{"formula": "Li8TiF6 (20-1)", "sg": "C2/m", "xc": "ML-DFT-r2SCAN", "ionization potential (IP) [eV]": 2.33}
{"formula": "a-Nb0.47Te0.29Si0.14Zr0.1O2.23", "xc": "ML-r²SCAN with HSE06's shift", "remark": "a learned potential made the glass; this method failed a lab check", "predicted band gap energy by the Tauc method [eV]": 3.93}
{"formula": "Tm/AlGaN2 (0001) interface", "xc": "ML-DFT-r2SCAN", "specific interfacial energy [J m⁻²]": -2.46}
{"formula": "Cr2PbO4", "sg": "Pbam", "xc": "ML-r²SCANh", "low-frequency dielectric constant": 19.9}
{"formula": "KCo4Ga5 (001)", "sg": "P4/nmm", "xc": "an ML model of the study of adsorption in HSE06 (starting from r²SCAN+rVV10's structures)", "HSE06 adsorption energy of CO [eV]": -0.34}
{"formula": "GeB10N4", "sg": "C2", "xc": "ML-DFT-HSE06", "predicted VBM–CBM gap [eV]": 1.83}
{"formula": "SrHgGeSe4", "sg": "Ama2", "xc": "ML-r²SCAN and r²SCAN+rVV10", "electronic part of the relative permittivity (εel)": 6.81}
{"formula": "AgBiSe2 (01-12)", "sg": "R-3m", "case": "from the bulk band edges", "xc": "ML-DFT-r2SCAN", "ionization potential (IP) [eV]": 4.93}
{"formula": "Tb2Fe17C3", "sg": "R-3m", "xc": "ML-DFT-r2SCAN", "remark": "4f levels left out", "predicted VBM–CBM gap [eV]": 0.00}
{"formula": "Li7Mn20O40", "sg": "Cm", "xc": "ML-DFT-HSE06", "predicted VBM–CBM gap [eV]": 1.74}
{"formula": "Mg6Co3PRh2", "sg": "Pmn21", "xc": "ML-DFT-r2SCAN", "formation energy per atom [eV atom⁻¹]": -0.26}
{"formula": "Al0.9375In0.0625N/Ga0.6875Al0.3125N heterojunction, coherently strained to (0001)-oriented GaN", "xc": "ML-HSE06 + SOC", "remark": "this method failed a lab check", "hole barrier from In0.0625Al0.9375N into Al0.3125Ga0.6875N [eV]": -0.31}
{"formula": "ReS2O9Cl", "sg": "P-1", "xc": "ML-r²SCAN+rVV10", "predicted VBM–CBM gap [eV]": 2.61}
{"formula": "Cd4Te3O (210)", "sg": "Pmn21", "xc": "ML-r²SCAN+rVV10", "surface energy γ [J m⁻²]": 0.36}
{"formula": "amorphous Ta71Ca29 oxide", "xc": "ML-DFT-r2SCAN", "remark": "a learned potential made the glass", "static dielectric constant": 16.7}
{"formula": "Sr3Y4O9", "sg": "R3", "xc": "ML-r²SCAN+rVV10", "electron effective mass m* [m₀]": 0.53}
{"formula": "SrAgAsO4", "sg": "Imma", "xc": "ML-r²SCANh", "formation energy per atom [eV atom⁻¹]": -1.78}
{"formula": "bilayer SnP", "xc": "ML-r²SCAN+rVV10", "remark": "this method failed a lab check", "energy per unit area required to separate the layers [J m⁻²]": 0.364}
{"formula": "Bi2NAs", "sg": "R3m", "xc": "ML-r²SCAN+rVV10", "modulus of elasticity in shear [GPa]": 23.7}
{"formula": "a-Ga0.59Ge0.29W0.12O1.82", "xc": "ML-r²SCAN+rVV10", "remark": "a learned potential made the glass", "formation energy relative to the pure elements [eV atom⁻¹]": -1.93}
{"formula": "Pb2ZrTiO6 (110) (I4mm) [perovskite (100)] on top of LaCuO2 (01-12) (R-3m)", "xc": "ML-r²SCAN+rVV10", "remark": "this method failed a lab check", "work per unit area to separate the interface into two free surfaces [J m⁻²]": 1.46}
{"formula": "Sc5Pd", "sg": "C2/m", "xc": "ML-DFT-r2SCAN", "plasma frequency [eV]": 2.51}
{"formula": "CuInZrSe3", "sg": "Cmcm", "case": "magnesium-for-copper substitution (Mg_Cu)", "xc": "ML-DD-RSH-CAM", "remark": "further charges may be stable", "trap level Et − Ev (0/+) [eV]": 0.78}
{"formula": "Ni3CaF8", "sg": "I-4", "xc": "ML-DFT-HSE06", "electronic part of the relative permittivity (εel)": 2.27}
{"formula": "Ti2GaN (0001) (P63/mmc)/BaO (100) (Fm-3m) interface", "xc": "ML-r²SCAN+rVV10 with HSE06 band edges", "remark": "this method failed a lab check", "n-type Schottky barrier [eV]": 0.11}
{"formula": "a-Al0.2Te0.42Se0.38", "xc": "ML-r²SCAN with HSE06's shift", "remark": "a learned potential made the glass; this method failed a lab check", "predicted band gap energy by the Tauc method [eV]": 0.81}
{"formula": "amorphous silicon zirconium oxynitride (Zr/(Si+Zr) = 0.21, N/(N+O) = 0.51)", "xc": "ML-r²SCAN+rVV10", "remark": "a learned potential made the glass", "ρ [g/cm3]": 3.38}
{"formula": "ZnIr2Te4 (211)", "sg": "Fd-3m", "xc": "ML-RPBE", "energy of adsorption of OH (GGA-RPBE) [eV]": 0.23}
{"formula": "HfSb2RuRh (001)", "sg": "Cmcm", "xc": "an ML model of the study of adsorption in HSE06 (starting from r²SCAN's structures)", "ΔE_H* (HSE06) [eV]": -0.54}
{"formula": "NaLi3AgF4", "sg": "P-31m", "xc": "ML-DFT-r2SCAN", "predicted VBM–CBM gap [eV]": 0.00}
{"formula": "amorphous Si50B50 oxynitride with 11% N", "xc": "ML-r²SCAN with HSE06's shift", "remark": "a learned potential made the glass; this method failed a lab check", "predicted band gap energy by the Tauc method [eV]": 6.16}
{"formula": "Ba2MnSe3", "sg": "Cmcm", "xc": "ML-r²SCAN+rVV10", "electron effective mass m* [m₀]": 0.59}